ML estimates (not calculations):

formula & space group & system & method & remark & result \\
\hline
Pm-3m NbIr3(110) on Fm-3m Rb2Te(111) & - & - & ML-r2SCAN+rVV10 with HSE06 band edges & this method failed a lab check & electron barrier 0.1 eV \\
Pm-3m HoMg(100) on R-3m NaErS2(10-14) & - & - & ML-r2SCAN+rVV10 with HSE06 band edges & this method failed a lab check; 4f levels left out & electron barrier 0.2 eV \\
amorphous Ba$_{0.46}$Si$_{0.43}$Al$_{0.11}$O$_{1.485}$ & - & - & ML-r2SCAN+rVV10 & a learned potential made the glass & formation energy -3.2 eV/atom \\
FeSbF$_{5}$ & P$\bar{1}$, #2 & (010) slab, from the bulk band edges & ML-hybrid DFT (HSE06) & - & ionization potential 6.0 eV \\
EuPdTeO$_{6}$ & P312, #149 & - & ML-DFT (r2SCAN) & - & plasma frequency 0.6 eV \\
Co3Nb on amorphous Al2O3 & - & - & ML-DFT (r2SCAN) & a learned potential made the glass; this method failed a lab check & effective work function 4.2 eV \\
CuAu (101) on MgWO$_{4}$ (010) (wolframite structure) & - & - & ML-r2SCAN+rVV10 with HSE06 band edges & - & electron barrier 1.2 eV \\
Fe$_{2}$VO$_{5}$ & P4$_{1}$22, #91 & paired Fe-on-V and V-on-Fe antisites, charge: 0 & ML-DFT (r2SCAN) & - & energy to exchange two nearby atoms 0.4 eV \\
GaN (0001) with a HfSi overlayer & - & - & ML-DFT (r2SCAN) & - & interface energy 0.4 J/m² \\
InGaAs (In content 56.25%)/Al$_{0.125}$Ga$_{0.875}$As$_{0.5625}$Sb$_{0.4375}$ heterojunction, coherently strained to (001)-oriented ZnSe & - & - & ML-HSE06 + spin-orbit coupling & this method failed a lab check & electron barrier from the first layer into the second 0.7 eV \\
CoVO$_{4}$ & Pnc2, #30 & (010) slab & ML-DFT (r2SCAN) & - & ionization potential 7.4 eV \\
RbMgInBr$_{6}$ & P$\bar{3}$1c, #163 & - & ML-hybrid DFT (HSE06) & - & predicted band gap 4.1 eV \\
Y$_{2}$CuO$_{4}$ & Cmce, #64 & (100) slab, from the bulk band edges & ML-DFT (r2SCAN) & - & ionization potential 6.1 eV \\
amorphous Tb0.9Hf0.1O1.55 on monolayer WSe2 & - & - & ML-r2SCAN with hybrid band edges & a learned potential made the glass; this method failed a lab check; 4f levels left out & electron barrier 2.6 eV \\
Na$_{2}$Li$_{2}$MgB$_{4}$ & P$\bar{3}$m1, #164 & - & ML-r2SCAN+rVV10 & - & shear modulus 23 GPa \\
Ti$_{2}$CuGa$_{5}$ & P4/mmm, #123 & (112) slab & ML-RPBE & - & adsorption energy of H by RPBE -0.2 eV \\
SrZrO3/KTa0.25Sb0.75O3 on BaSnO3(001) & - & - & an ML model of a dielectric-dependent hybrid + spin-orbit coupling & this method failed a lab check & hole barrier from the first layer into the second -0.2 eV \\
As4S3 & Pnma & As migration by the interstitial mechanism, charge: 2, path: the easiest & ML-r2SCAN on a learned potential's paths & - & migration barrier 0.5 eV \\
amorphous Sb16Te84 & - & - & ML-hybrid DFT (HSE06) & a learned potential made the glass & predicted gap without tail states 1.1 eV \\
hafnium germanate & I4$_{1}$/a, #88 & gold interstitial defect & an ML model of the study of a defect (r2SCAN, against HSE06's band edges) & further charges may be stable & defect's formation energy in mid-gap, under the growth that favours it 7.8 eV \\
YHf$_{2}$Al$_{4}$Pd$_{2}$ & P2/m, #10 & (11$\bar{1}$) slab & ML-DFT (r2SCAN) & - & surface energy 1.7 J/m2 \\
In$_{0.8125}$Al$_{0.125}$Ga$_{0.0625}$As/In$_{0.5}$Ga$_{0.5}$As$_{0.6875}$Sb$_{0.3125}$ heterojunction, coherently strained to (110)-oriented In$_{0.625}$Al$_{0.375}$As & - & - & ML-HSE06 + spin-orbit coupling & this method failed a lab check & electron barrier from the first layer into the second 0.1 eV \\
C$_{14}$H$_{15}$NO$_{5}$ & P1, #1 & - & ML-r2SCAN+rVV10 & - & predicted band gap 2.8 eV \\
Pm-3m CoGa(110) on I-42m Cu2ZnGeSe4(001) & - & - & ML-r2SCAN+rVV10 with HSE06 band edges & this method failed a lab check & electron barrier 0.2 eV \\